Machine-learning estimates, not calculations

trigonal Ni2In3 (0001) grown on hexagonal AuSn (0001) / surrogate r²SCAN+rVV10 / work of separation (WoS) 2.9 J/m^2
cubic YSe (100) grown on antiferroelectric PbZrO3 (001) / surrogate r²SCAN+rVV10 (remark: this method failed a lab check: work of separation) / work of separation (WoS) 2 J/m^2
trigonal SrSb2O6 (11-20) grown on hexagonal LiO (0001) / surrogate r²SCAN+rVV10 / work of separation (WoS) 1 J/m^2
hexagonal AlN (10-10) grown on orthorhombic YAlO3 (110) / surrogate r²SCAN+rVV10 / work of separation (WoS) 2.6 J/m^2
orthorhombic Ni2Si (001) grown on orthorhombic CuSbS2 (100) / surrogate r²SCAN+rVV10 (remark: this method failed a lab check: work of separation) / work of separation (WoS) 1.9 J/m^2
orthorhombic SiS2 (100) grown on palmierite-type Sr3V2O8 (0001) / surrogate r²SCAN+rVV10 / work of separation (WoS) 0.2 J/m^2
NiAs-type RhTe (10-10) grown on tetragonal AlInAs2 (112) [zincblende (110)] / surrogate r²SCAN+rVV10 (remark: this method failed a lab check: work of separation) / work of separation (WoS) 1.1 J/m^2
hexagonal GaN (11-20) grown on cubic C (110) / surrogate r²SCAN+rVV10 / work of separation (WoS) 2.6 J/m^2
P-6m2 TaN(10-10) on Fd-3m TiW(110) [bcc (110)] / surrogate r²SCAN+rVV10 / work of separation (WoS) 4.1 J/m^2
hexagonal La (0001) grown on hexagonal Hf5Al3N (10-11) / surrogate r²SCAN+rVV10 / work of separation (WoS) 2.6 J/m^2
fcc Cu (110) grown on tetragonal Th2N2Te (101) / surrogate r²SCAN+rVV10 (remark: this method failed a lab check: work of separation) / work of separation (WoS) 1.5 J/m^2
cubic SrTe (100) grown on scheelite-type CaZnF4 (001) / surrogate r²SCAN+rVV10 / work of separation (WoS) 0.7 J/m^2
A15 Nb3Te (111) grown on hexagonal Sr (0001) / surrogate r²SCAN+rVV10 / work of separation (WoS) 1.7 J/m^2
I4/mcm Mo5Si3(110) on I4/mmm In(110) / surrogate r²SCAN+rVV10 / work of separation (WoS) 2.4 J/m^2
low-temperature CrI3 (0001) grown on antifluorite K2S (111) / surrogate r²SCAN+rVV10 / work of separation (WoS) 0.2 J/m^2
cubic BaMoO3 (111) grown on face-centered cubic Pd (110) / surrogate r²SCAN+rVV10 / work of separation (WoS) 3.7 J/m^2